Values estimated by a neural network for real and hypothetical materials (not simulated directly).

According to ML-r2SCAN+rVV10 shifted to the HSE06 gap, monoclinic Na2LiScBr6 (#15) has an Abbe's number of 25.